# Estimates from a network trained on simulations (not simulated directly)

Calculations on a stack of two LuAgAs2Se6 monolayers with ML-r2SCAN+rVV10 (remark: this method failed a lab check) yield a work of adhesion (W_ad) of 0.280 J/m2.

Calculations on the junction between InAs and InAlP (87.5% In), coherently strained to (001)-oriented InP with ML-HSE06 with spin–orbit coupling (remark: this method failed a lab check) yield a valence band offset of InAs with respect to In0.875Al0.125P of 0.62 eV.

Calculations on GeSbAsTe in R3m with ML-r2SCAN+rVV10 yield a modulus of rigidity of 20.9 GPa.

Calculations on a ZrGa/CdZnTe2(001) Schottky contact with ML-r²SCAN yield an interfacial energy of 0.16 J/m2.

Calculations on the (110) surface plane of Mn (manganese) in Pm-3n with ML-r²SCAN yield a work function φ of 3.99 eV.

With ML-r2SCAN+rVV10, we obtain for K3Al2N3 in P2_1/m an effective mass of holes of 3.00 m0.

With ML-r2SCAN+rVV10, we obtain for 52.5ZrO2–11.7Al2O3–17.9TiO2–17.9HfO2 glass (mol%) (remark: a learned potential made the glass) a formation energy per atom (E_form) of -3.54 eV per atom.

Calculations on CoNi2Zn in Fm-3m with ML-r²SCAN yield a modulus of rigidity of 63 GPa.